Ni2Si(101) with a TiAl(101) overlayer | ML-r²SCAN+rVV10 (remark: this method failed a lab check) | ideal work of separation 3.95 J m⁻²
Ag2TeW2O7 (space group No. 5) | ML-r2SCAN meta-GGA | ΔE_f -1.53 eV per atom
C22H18O8 (space group P-1), (100) surface | ML-r2SCAN meta-GGA | VBM depth below vacuum 5.54 eV
Ba3MgNb2O9 (space group P-3m1), Co on Mg's site, in the growth that favours it most | ML-r²SCAN with HSE06 band edges (remark: further charges may be stable) | defect formation energy E^f for a mid-gap Fermi level -0.01 eV
Ba2CaEr6Bi3O3 (space group No. 194), (10-10) facet | ML-RPBE | RPBE-calculated adsorption energy E_ads for OH -2.29 eV
MgTi4V6O15 (space group No. 61) | ML-r²SCAN+U+rVV10 | estimated band gap 0.96 eV
glassy HfTiOx (Hf:Ti = 94:6) | ML-r²SCAN with HSE06's shift (remark: a learned potential made the glass; this method failed a lab check) | estimated optical band gap E_g from the Tauc plot 4.59 eV
ZnAs(010) covered by GdGaO3(100) | ML-r²SCAN+rVV10 (remark: this method failed a lab check) | ideal work of separation 1.03 J m⁻²
KWO2F3 (space group P1), at 300 K | ML-r2SCAN meta-GGA | lattice thermal conductivity without isotope scattering 0.86 W/(m K)
Y0.5Bi0.5ScO3/PbSnO3 interface, (001) orientation, at the in-plane lattice constant of KTaO3 | an ML model of a dielectric-dependent hybrid+SOC (remark: this method failed a lab check) | hole barrier from Y0.5Bi0.5ScO3 into PbSnO3 0.36 eV
HfSiO4 (space group No. 109), H_i | ML-r²SCAN with HSE06 band edges (remark: further charges may be stable) | trap level E_t − E_v (+/0) 3.98 eV
CaScIr2Pt (space group No. 119) | ML-HSE06 hybrid DFT | estimated band gap 0.00 eV
Nb6Al3Zn2NiPd4 (space group No. 8) | ML-r2SCAN meta-GGA | bare plasma frequency ω_pl 2.85 eV
BaIn2As2 (space group P63/mmc), at 300 K | ML-r²SCAN+rVV10 | lattice thermal conductivity without isotope scattering 4.9 W/(m K)
AcPaMo2O8 (space group No. 82) | ML-r²SCAN+U (remark: without LO-TO splitting) | highest Γ-point phonon frequency 741 cm⁻¹
TiCoTePd2PbO12 (space group No. 102) | ML-r²SCAN+U | ΔE_f -1.29 eV per atom